Values estimated by a neural network for real and hypothetical materials (not simulated directly)

With ML-r2SCAN, we obtain for the TiZr/a-HfO2 interface, with 7 O/nm² at the interface (remark: a learned potential made the glass) a unrelaxed work of separation of 3.39 J/m².

With ML-r2SCAN, we obtain for orthorhombic GaAlSe2 (space group Pnnm, #58) a formation energy of -0.75 eV per atom.

Calculations on the (103) surface of Co2CuGe2 (space group Pnma) with ML-r2SCAN yield a work function of 4.68 eV.

With ML-HSE06, we obtain for rhombohedral Bi3O3(TaO4) (space group R3m, #160) an estimated band gap of 3.53 eV.